Estimated by a model fitted to DFT

estimated HSE06 predicts that La on the Ga sublattice next to Ca occupying one Zn site in InGaZnO4 (P2/m) (an ordered alloy) (remark: shallow levels aren't counted) has a +2/+1 ionization level above the VBM of 0.03 eV.
ML-HSE06 predicts that La on Mg's site next to La on Mg's site in MgO (Fm-3m) (remark: shallow levels aren't counted) has a +2/+1 level relative to the VBM of 6.16 eV.